Estimated by a model fitted to DFT

1. Cmcm TiSi2(001) on P4/nmm NdSF(001): surrogate r²SCAN+rVV10 (remark: this method failed a lab check: work of separation) separation work 0.95 J m-2
2. P41212 Ti5Si4 (100)/R-3m CuRhO2 (10-14) interface: surrogate r²SCAN+rVV10 (remark: this method failed a lab check: work of separation) separation work 4.28 J m-2
3. P-421c Pd4S (100)/R-3m CdCl2 (0001) interface: surrogate r²SCAN+rVV10 (remark: this method failed a lab check: work of separation) separation work 0.52 J m-2
4. P42/mnm RuO2 (110)/P6/mmm NdGa2 (0001) interface: surrogate r²SCAN+rVV10 separation work 4.6 J m-2
5. Fm-3m Ca (110)/P-6m2 MoP (10-10) interface: surrogate r²SCAN+rVV10 separation work 2.86 J m-2
6. P63/mmc Tb (0001)/Fd-3m YIr2 (111) interface: surrogate r²SCAN+rVV10 separation work 4.05 J m-2
7. Pm-3m ErMg (100)/P6422 TaSi2 (10-10) interface: surrogate r²SCAN+rVV10 separation work 3.48 J m-2
8. P6/mmm YCo5 (11-21)/P63/mmc Nb2AlC (0001) interface: surrogate r²SCAN+rVV10 separation work 4.58 J m-2